Approximate values from a learned model:

[ML-DFT-r2SCAN] Ba6AgP(30-31) slab in #163: surface energy γ = 0.33 J/m2
[ML-DFT-r2SCAN] YV3O9(101) slab in #11: surface energy γ = 0.49 J/m2
[ML-r2SCAN+rVV10] Tl3SbTe3(201) slab in #198: surface energy γ = 0.33 J/m2
[ML-DFT-r2SCAN] Sc2AgSe(011) slab in #59: surface energy γ = 0.89 J/m2
[ML-DFT-r2SCAN] Y5Ga2Ge(103) slab in #140: surface energy γ = 1.21 J/m2
[ML-DFT-r2SCAN] Hf2Cu10Si7Ni(001) slab in #21: surface energy γ = 1.40 J/m2
[ML-r2SCAN+U+rVV10] Y2Ni2Mo3Ru6O23 in P2/c, (011) surface: surface energy γ = 1.68 J/m2
[ML-DFT-PBEsol] V5Zn3 in I4/mcm, (210) surface: surface energy γ = 2.42 J/m2
[ML-DFT-r2SCAN] Sr5O4F2(010) slab in #8: surface energy γ = 0.86 J/m2
[ML-r2SCAN+rVV10] CsAs3Te2(001) slab in #12: surface energy γ = 0.24 J/m2
[ML-DFT-r2SCAN] YIn7O12(01-12) slab in #148: surface energy γ = 1.26 J/m2
[ML-DFT-r2SCAN] Cu2MgZrO4 in Pbcm, (100) surface: surface energy γ = 0.85 J/m2
[ML-DFT-r2SCAN] GdNi2Zn3(10-11) slab in #191: surface energy γ = 1.54 J/m2
[ML-r2SCAN+rVV10] ZnN2O2Cl4 in C2/m, (100) surface: surface energy γ = 0.19 J/m2
[ML-DFT-r2SCAN] CeCoSi in Pnma, (001) surface: surface energy γ = 1.30 J/m2
[ML-DFT-r2SCAN] YBiRuO6(0001) slab in #163: surface energy γ = 0.53 J/m2
[ML-DFT-r2SCAN] Ca4YBiAs2O12(100) slab in #4: surface energy γ = 0.97 J/m2
[ML-DFT-r2SCAN] Ti4OBr4(001) slab in #8: surface energy γ = 0.03 J/m2
[ML-DFT-r2SCAN] CoGa2N3(141) slab in #44: surface energy γ = 1.75 J/m2
[ML-DFT-r2SCAN] Ti2O(PO4)2(101) slab in #12: surface energy γ = 0.71 J/m2
[ML-r2SCAN+rVV10] Ga2SnCl8(31-1) slab in #12: surface energy γ = 0.12 J/m2
[ML-r2SCAN+rVV10] BaTi4Al4Zn2Sn(101) slab in #1: surface energy γ = 1.36 J/m2
[ML-DFT-r2SCAN] HfTe6Pd10W2(10-10) slab in #194: surface energy γ = 0.53 J/m2
[ML-r2SCAN+rVV10] ReBr4 in C2/m, (11-1) surface: surface energy γ = 0.16 J/m2
[ML-DFT-r2SCAN] MnIrGa2(103) slab in #123: surface energy γ = 1.29 J/m2
[ML-r2SCAN+U+rVV10] K2CaF4 in I4/mmm, (114) surface: surface energy γ = 0.48 J/m2
[ML-DFT-r2SCAN] Na2Sr4N(114) slab in #141: surface energy γ = 0.33 J/m2
[ML-DFT-r2SCAN] LaIrAl4(010) slab in #63: surface energy γ = 1.29 J/m2
[ML-DFT-r2SCAN] Sr2Au6ZnSn(001) slab in #83: surface energy γ = 0.72 J/m2
[ML-DFT-r2SCAN] MnSb2O in P21/c, (20-1) surface: surface energy γ = 0.26 J/m2
[ML-DFT-r2SCAN] SrPt3Ti4O12 in Im-3, (100) surface: surface energy γ = 1.26 J/m2
[ML-DFT-r2SCAN] Ta6GeTe3C4Se3 in P3m1, (10-10) surface: surface energy γ = 1.22 J/m2